# Estimates from a network trained on simulations (not first-principles results)

Calculations on the In0.25Ga0.75As/AlP heterojunction on GaP(110) with ML-HSE06 + SOC (remark: this method failed a lab check) yield a hole barrier from the first layer into the second of 1.50 eV. Calculations on the Al0.25Ga0.75As/Ge0.90625Sn0.09375 heterojunction on Si(001) with ML-HSE06 + SOC (remark: this method failed a lab check) yield a hole barrier from the first layer into the second of -0.96 eV. Calculations on Al0.125Ga0.875As/In0.3125Ga0.6875As on GaAs(001) with ML-HSE06 + SOC (remark: this method failed a lab check) yield a hole barrier from the first layer into the second of -0.20 eV. With ML-HSE06 + SOC, we obtain for In0.125Ga0.875N/AlN on GaN(0001) (remark: this method failed a lab check) a hole barrier from the first layer into the second of 0.68 eV. With ML-HSE06 + SOC, we obtain for the Si0.09375Ge0.90625/Si0.3125Ge0.6875 heterojunction on GaAs(110) (remark: this method failed a lab check) a hole barrier from the first layer into the second of 0.14 eV. With ML-HSE06 + SOC, we obtain for the In0.1875Ga0.8125Sb/In0.4375Al0.5Ga0.0625P heterojunction on GaAs(110) (remark: this method failed a lab check) a hole barrier from the first layer into the second of 1.96 eV. With ML-HSE06 + SOC, we obtain for the Si0.28125Ge0.65625Sn0.0625/Si0.59375Ge0.40625 heterojunction on Si0.5Ge0.5(001) (remark: this method failed a lab check) a hole barrier from the first layer into the second of 0.45 eV. With ML-HSE06 + SOC, we obtain for the Zn0.25Mg0.75Se/GaSb heterojunction on GaSb(001) (remark: this method failed a lab check) a hole barrier from the first layer into the second of -2.02 eV. With ML-HSE06 + SOC, we obtain for the Al0.0625Ga0.9375As/Al0.875Ga0.125As0.9375Sb0.0625 heterojunction on Ge(110) (remark: this method failed a lab check) a hole barrier from the first layer into the second of 0.31 eV. With ML-HSE06 + SOC, we obtain for the CdSe0.1875Te0.8125/Cd0.1875Mg0.8125Se0.1875Te0.8125 heterojunction on CdTe(001) (remark: this method failed a lab check) a hole barrier from the first layer into the second of 0.47 eV. Calculations on the In0.625Al0.375P/Zn0.9375Mg0.0625S0.3125Se0.6875 heterojunction on GaAs(001) with ML-HSE06 + SOC (remark: this method failed a lab check) yield a hole barrier from the first layer into the second of 0.48 eV. With ML-HSE06 + SOC, we obtain for the In0.25Al0.625Ga0.125N/Al0.875Ga0.125N heterojunction on In0.125Ga0.875N(0001) (remark: this method failed a lab check) a hole barrier from the first layer into the second of 0.17 eV. Calculations on the Si/Si0.59375Ge0.40625 heterojunction on Si0.875Sn0.125(001) with ML-HSE06 + SOC (remark: this method failed a lab check) yield a hole barrier from the first layer into the second of -0.20 eV. With ML-HSE06 + SOC, we obtain for the GaAs/GaP0.6875Sb0.3125 heterojunction on GaSb(001) (remark: this method failed a lab check) a hole barrier from the first layer into the second of -0.08 eV. With ML-HSE06 + SOC, we obtain for the GaN/Mg0.1875Zn0.8125O heterojunction on Cd0.1875Zn0.8125O(0001) (remark: this method failed a lab check) a hole barrier from the first layer into the second of 0.19 eV. Calculations on the AlSb/In0.8125Al0.1875As0.6875Sb0.3125 heterojunction on InAs(001) with ML-HSE06 + SOC (remark: this method failed a lab check) yield a hole barrier from the first layer into the second of 0.00 eV. With ML-HSE06 + SOC, we obtain for the Al0.375Ga0.625Sb/In0.0625Al0.75Ga0.1875Sb heterojunction on GaSb(001) (remark: this method failed a lab check) a hole barrier from the first layer into the second of 0.14 eV. Calculations on the Al0.625Ga0.375As/GaP heterojunction on GaAs(001) with ML-HSE06 + SOC (remark: this method failed a lab check) yield a hole barrier from the first layer into the second of -0.07 eV. With ML-HSE06 + SOC, we obtain for the In0.75Ga0.25As0.4375P0.5625/Al0.25Ga0.75As heterojunction on AlAs0.4375P0.5625(001) (remark: this method failed a lab check) a hole barrier from the first layer into the second of 0.08 eV. Calculations on Ge0.875Sn0.125/Zn0.5625Mg0.4375Se0.75Te0.25 on Si0.15625Ge0.84375(001) with ML-HSE06 + SOC (remark: this method failed a lab check) yield a hole barrier from the first layer into the second of 1.57 eV. With ML-HSE06 + SOC, we obtain for GaAs0.25Sb0.75/Zn0.3125Mg0.6875S0.25Se0.75 on GaSb(001) (remark: this method failed a lab check) a hole barrier from the first layer into the second of 1.93 eV. Calculations on the In0.4375Ga0.5625As/In0.4375Al0.5625As heterojunction on Zn0.625Cd0.375Se(001) with ML-HSE06 + SOC (remark: this method failed a lab check) yield a hole barrier from the first layer into the second of 0.32 eV. Calculations on the In0.125Al0.875As0.5Sb0.5/In0.875Ga0.125As0.125P0.875 heterojunction on In0.8125Al0.1875P(001) with ML-HSE06 + SOC (remark: this method failed a lab check) yield a hole barrier from the first layer into the second of 0.51 eV. With ML-HSE06 + SOC, we obtain for the Si0.5625Ge0.4375/ZnSe0.5Te0.5 heterojunction on Sn(001) (remark: this method failed a lab check) a hole barrier from the first layer into the second of 0.70 eV.